Compound; Symmetry; System; Functional; Remark; Result
K2C3O5N4; No. 14; (100) face; ML-DFT-r2SCAN; -; ionization potential 5.7 eV
Al0.68Nb0.2Y0.09Zr0.03O1.715 glass; -; -; ML-r²SCAN with HSE06's shift; "a learned potential made the glass; this method failed a lab check"; predicted Tauc band gap 4.5 eV